Estimated by a model fitted to DFT

compound & method & remark & work of separation W$_{sep}$ [J/m²] \\
\hline
Ni$_{3}$Sn$_{4}$(100) [C2/m]/BaSnO$_{3}$(100) [Pm$\bar{3}$m] interface & estimated r²SCAN+rVV10 & this method failed a lab check: work of separation & 1.73 \\
Pm-3m TbHg(110) on Pnma BaCO3(100) & estimated r²SCAN+rVV10 & this method failed a lab check: work of separation & 1.01 \\
TiSe$_{2}$(0001) [P$\bar{3}$m1]/NbN(10$\bar{1}$0) [P$\bar{6}$m2] interface & estimated r²SCAN+rVV10 & - & 0.5 \\
W(111) [Pm$\bar{3}$n]/MgAu(111) [Pm$\bar{3}$m] interface & estimated r²SCAN+rVV10 & - & 3.43 \\